Surrogate-model predictions for real and hypothetical materials:

When IrPd/a-Al2O3 is calculated with ML-r²SCAN (remark: a learned potential made the glass; this method failed a lab check), the effective work function is 4.89 eV.

When Mn3Sc2Te3O18 [R32] is calculated with ML-r2SCAN+rVV10, the shear modulus is 73 GPa.

We ran ML-r²SCAN on Ta4Al4Ni3W6(1 1 0) [Fmmm, #69] and found that its work function is 4.48 eV.

When RhCu3(2 2 1) [Pm-3m, #221] is calculated with ML-r²SCAN, the surface energy is 1.88 J/m2.

We ran ML-r²SCAN on Nb3Al/a-HfO2 (remark: a learned potential made the glass) and found that its unrelaxed work of separation is 2.47 J/m².

We ran ML-r²SCAN on MnPd12Cu3(1 1 2) [P4/mmm, #123] and found that its work function is 4.97 eV.

When Zn0.5625Cd0.4375Te/GaP on GaAs(001) is calculated with ML-HSE06+SOC (remark: this method failed a lab check), the hole barrier from the first layer into the second is 0.72 eV.

We ran ML-r²SCAN on Cl2Mo2O9(1 1 0) [P21/c, #14] and found that its ionization energy is 7.99 eV.

When Fe3Ca/a-ZrO2, with 4.5 O/nm² at the interface is calculated with ML-r²SCAN (remark: a learned potential made the glass), the unrelaxed work of separation is 3.05 J/m².

We ran ML-r²SCAN on MgNiGe [Pnma, #62] and found that its phonon-limited resistivity at 300 K is 18.8 μΩ cm.

When amorphous Ge0.86Y0.14O0.809N0.747 is calculated with ML-r²SCAN (remark: a learned potential made the glass), the static dielectric constant is 11.8.

When Fe3H [I-4m2, #119] is calculated with ML-r²SCAN, the bulk modulus is 165 GPa.